Estimates, from a fitted model

# ML-estimated work function [electron-volts]; ML-estimated highest zone-centre phonon frequency [cm⁻¹]; ML-estimated linear coefficient of thermal expansion [10⁻⁶/K]
KZn10 is 3.63, 230, 25
MnBi₂S₄ is 4.72, 300, 13
AlSi6 is 4.72, 510, 4.8
Fe₃ZnO₄ is 4.41, 490, 11
PbLi₂ is 3.46, 350, 34
SnAlTe is 4.80, 360, 11
TlGe3H9 is 4.53, 2100, 25
Mg₁₇S₁₈ is 4.73, 230, 16